In$_{2}$AsP(110) covered by Eu by ML-r²SCAN → energy per unit interface area -3.38 J m-2
AlGaN$_{2}$(000$\bar{1}$) covered by Hf$_{2}$Au by ML-r²SCAN → energy per unit interface area -0.37 J m-2
AlGaN$_{2}$(000$\bar{1}$) covered by VRh$_{3}$ by ML-r²SCAN → energy per unit interface area 1.80 J m-2
Ge(110) covered by LaH$_{2}$ by ML-r²SCAN → energy per unit interface area -0.21 J m-2
Ti3SiC2 on ZnSe(001) by ML-r²SCAN → energy per unit interface area -1.39 J m-2
O-terminated diamond(100) covered by Mo by ML-r²SCAN → energy per unit interface area -2.00 J m-2
Cd$_{2}$SeTe(001) covered by CoAl by ML-r²SCAN → energy per unit interface area 1.20 J m-2
β-Ga$_{2}$O$_{3}$(100) covered by Yb by ML-r²SCAN → energy per unit interface area -6.49 J m-2
4H-SiC(0001) covered by Y$_{3}$Ge$_{5}$ by ML-r²SCAN → energy per unit interface area 1.56 J m-2
AlSb(001) covered by Sc$_{3}$In by ML-r²SCAN → energy per unit interface area -0.43 J m-2
diamond(100) covered by LaRu$_{2}$ by ML-r²SCAN → energy per unit interface area 3.18 J m-2
ZnS(110) covered by ZrZn by ML-r²SCAN → energy per unit interface area -0.12 J m-2
CdSe(10$\bar{1}$0) covered by V$_{3}$Rh by ML-r²SCAN → energy per unit interface area 1.07 J m-2
Si(100) covered by ScSb by ML-r²SCAN → energy per unit interface area 0.99 J m-2
AlN(10$\bar{1}$0) covered by ScB$_{12}$ by ML-r²SCAN → energy per unit interface area 2.50 J m-2
ZnO(000$\bar{1}$) covered by Zn by ML-r²SCAN → energy per unit interface area 0.79 J m-2
Ge(110) covered by NbNi$_{3}$ by ML-r²SCAN → energy per unit interface area 0.69 J m-2
3C-SiC(110) covered by AuCu by ML-r²SCAN → energy per unit interface area 2.08 J m-2
GaAs(110) covered by TiSb by ML-r²SCAN → energy per unit interface area 0.59 J m-2
TaRu on ZnTe(001) by ML-r²SCAN → energy per unit interface area 0.84 J m-2
GaN(000$\bar{1}$) covered by Au$_{2}$Ga by ML-r²SCAN → energy per unit interface area 0.95 J m-2
TiRh3 on AlGaAs2(001) by ML-r²SCAN → energy per unit interface area 0.35 J m-2
MgAg on Si(111), with segregated Ga by ML-r²SCAN → energy per unit interface area 0.64 J m-2
InGaAs$_{2}$(110) covered by ScAs by ML-r²SCAN → energy per unit interface area 0.77 J m-2